# ML estimates for materials that may not exist

Calculations on Y₃SiSe₂ [Immm, no. 71] with ML-GGA-PBEsol yield a resistivity ρ at 300 K of 18.3 μΩ·cm.
Calculations on TiZrBi2 [P4/nmm] with ML-r2SCAN meta-GGA yield a resistivity ρ at 300 K of 35.5 μΩ·cm.
Calculations on YMg2ZnInAgIr2 [P21/m] with ML-GGA-PBEsol yield a resistivity ρ at 300 K of 24.7 μΩ·cm.
With ML-r2SCAN meta-GGA, we obtain for Ba₁₄YCo₅Si₁₀ [Cm, no. 8] a resistivity ρ at 300 K of 231 μΩ·cm.
With ML-r2SCAN meta-GGA, we obtain for Ir₆Sn₅Pb [P6̄, no. 174] a resistivity ρ at 300 K of 14.5 μΩ·cm.
With ML-r2SCAN meta-GGA, we obtain for Hf2GaAg3 [P-4m2] a resistivity ρ at 300 K of 31.9 μΩ·cm.
Calculations on InPd₂Sb [Fm3̄m, no. 225] with ML-PBEsol + spin-orbit coupling yield a resistivity ρ at 300 K of 25.3 μΩ·cm.
With ML-r2SCAN meta-GGA, we obtain for NiZrGa₂ [P2₁/m, no. 11] a resistivity ρ at 300 K of 31.2 μΩ·cm.
With ML-r2SCAN meta-GGA, we obtain for TiNb₃C₂P₂ [P3m1, no. 156] a resistivity ρ at 300 K of 23.6 μΩ·cm.
Calculations on Ca₅Ru₂Al₃ [Cmcm, no. 63] with ML-r2SCAN meta-GGA yield a resistivity ρ at 300 K of 60 μΩ·cm.
With ML-PBEsol + spin-orbit coupling, we obtain for Ca₄Pd₄Si₃ [C2/c, no. 15] a resistivity ρ at 300 K of 63 μΩ·cm.
With ML-PBEsol + spin-orbit coupling, we obtain for L12 NbIr₃ a resistivity ρ at 300 K of 8.8 μΩ·cm.
Calculations on Ta2Zn [I4/mcm] with ML-r2SCAN meta-GGA yield a resistivity ρ at 300 K of 32.4 μΩ·cm.
With ML-GGA-PBEsol, we obtain for RbAg₃Cd₂ [Cmcm, no. 63] a resistivity ρ at 300 K of 23.5 μΩ·cm.
Calculations on CuCoAuSe3 [R3m] with ML-r2SCAN meta-GGA yield a resistivity ρ at 300 K of 74 μΩ·cm.
Calculations on TmPd₂In [Fm3̄m, no. 225] with ML-r2SCAN meta-GGA yield a resistivity ρ at 300 K of 17.1 μΩ·cm.
With ML-GGA-PBEsol, we obtain for ScHf₉N₁₂ [C2/m, no. 12] a resistivity ρ at 300 K of 26.8 μΩ·cm.
Calculations on Zr₃GaIrC₃ [P6₃/mmc, no. 194] with ML-r2SCAN meta-GGA yield a resistivity ρ at 300 K of 43.8 μΩ·cm.
Calculations on MgNi3 [R3m] with ML-r2SCAN meta-GGA yield a resistivity ρ at 300 K of 12.4 μΩ·cm.
With ML-PBEsol + spin-orbit coupling, we obtain for Hf₂Ti₂₉CS₃₀ [P3̄m1, no. 164] a resistivity ρ at 300 K of 87 μΩ·cm.
Calculations on V₃Ge₄ [Cmce, no. 64] with ML-r2SCAN meta-GGA yield a resistivity ρ at 300 K of 84 μΩ·cm.
Calculations on CoPd7 [I4/mmm] with ML-GGA-PBEsol yield a resistivity ρ at 300 K of 6.3 μΩ·cm.
With ML-r2SCAN meta-GGA, we obtain for Mg₂Ga₃Ni₆Ge [Cmme, no. 67] a resistivity ρ at 300 K of 15.0 μΩ·cm.
Calculations on CdSn₂Se₄ [Fd3̄m, no. 227] with ML-GGA-PBEsol yield a resistivity ρ at 300 K of 97 μΩ·cm.
Calculations on LaGa3 [Pm-3m] with ML-r2SCAN meta-GGA yield a resistivity ρ at 300 K of 28.2 μΩ·cm.
Calculations on PdAuSn4 [P4/mmm] with ML-r2SCAN meta-GGA yield a resistivity ρ at 300 K of 16.4 μΩ·cm.
Calculations on Ir₃Ga [R3̄m, no. 166] with ML-PBEsol + spin-orbit coupling yield a resistivity ρ at 300 K of 26.2 μΩ·cm.
With ML-r2SCAN meta-GGA, we obtain for Ce₂Rh₃Si [R3̄m, no. 166] a resistivity ρ at 300 K of 37.9 μΩ·cm.
Calculations on GaAu4Cd2 [I4/mmm] with ML-r2SCAN meta-GGA yield a resistivity ρ at 300 K of 12.3 μΩ·cm.
Calculations on V3MoSi4 [Fmm2] with ML-r2SCAN meta-GGA yield a resistivity ρ at 300 K of 48 μΩ·cm.
With ML-r2SCAN meta-GGA, we obtain for ScMn₉Nb₃Fe₃N₁₂ [I4/mmm, no. 139] a resistivity ρ at 300 K of 69 μΩ·cm.
With ML-GGA-PBEsol, we obtain for Ta₂MnB₂ [P4/mbm, no. 127] a resistivity ρ at 300 K of 29.8 μΩ·cm.